Estimated by a model fitted to DFT

Within ML-predicted HSE06, the Mn_Hf-Ti_Hf complex in monoclinic HfO2 is found to have a binding energy (positive if they attract) (between neutral defects) of 0.12 eV.